Surrogate-model predictions

1. YF3 in Pnma, Br hopping via vacancies, orthorhombic, on F's site, paired with a vacancy of F, charge +1: ML-predicted HSE06 migration barrier 1.55 eV
2. MoS2, diffusing In interstitials, q = +3, bulk 2H: ML-predicted HSE06 migration energy 1.28 eV